Surrogate-model predictions

Compound  Theory  Remark  Work of separation [J/m²]
P-3m1 PtSe2(0001) covered by Pm-3m YPt3(110)  ML-predicted r2SCAN+rVV10  -  1.8
I4_1/a CaZnF4(001) covered by I4/mcm Cr5B3(001)  ML-predicted r2SCAN+rVV10  this method failed a lab check: work of separation  1.7
Pnma LaYO3(100) covered by Pm-3m BaMoO3(100)  ML-predicted r2SCAN+rVV10  this method failed a lab check: work of separation  1.5
P6_3/mmc Zn(0001) covered by P6_3/mmc Ho(0001)  ML-predicted r2SCAN+rVV10  -  2.3
R-3 ZnPtF6(01-12) covered by R3c BiAlO3(11-20)  ML-predicted r2SCAN+rVV10  -  1.5
P4_12_12 SiO2(001) covered by Pm-3n Nb3Au(100)  ML-predicted r2SCAN+rVV10  this method failed a lab check: work of separation  3.5
Pm-3m CuAu3(110) on I-42d CuInS2(101)  ML-predicted r2SCAN+rVV10  this method failed a lab check: work of separation  1.5
R-3m Ba3V2O8(0001) covered by P6/mmm BaAg5(0001)  ML-predicted r2SCAN+rVV10  this method failed a lab check: work of separation  1